# A fitted model's guesses (not calculations)

ML-r2SCAN meta-GGA predicts that a dilute Rh solute in body-centered cubic W has a solution energy relative to the elemental solute of 0.97 eV.